ordered AgGa0.5Al0.5S2 (space group I-4, no. 82) | ML-r²SCAN | formation energy per atom -0.77 eV atom⁻¹